Estimates, from a fitted model

ML-estimated Young modulus [GPa]
V2S5 (R3c), 59
HfTa5C6, 510
Ta6Cr7, 244
LaGd2TaO7, 192
V0.3Nb0.7, 99
Ti3Si0.61Ge0.39C2, 321
MgCoO3, 218
Ti0.95W0.05C, 469
BaPr2B2O7, 106
Ta0.1Ti0.9C, 471
Er2CrC3, 229
Ti0.5W0.5C (Fm-3m), 520
Ba0.95Cd0.05Au2S2, 30.3
Cd0.69Zn0.06In2.1Ag0.2Te4, 36.5
Fe3.095Mn0.03Ni0.175Si, 194
Cr0.9Co0.1B0.88, 444